ML-r2SCAN predicts that LaCdInBi2 (P4/nmm) has a total DOS at the Fermi energy of 0.335 per eV per atom.

ML-r2SCAN+U gives Ba₂MgO₈P₂ (#14) a crystal density of 4.16 g/cm3.

ML-r2SCAN+rVV10 gives the In(110) [I4/mmm]/RbNdS₂(10-14) [R-3m] interface a shortest film–substrate distance of 2.74 Å.

ML-r2SCAN predicts that BCu₃Mg₈Sn₄ (#194) has a reflectivity at 550 nm of 65.9 %.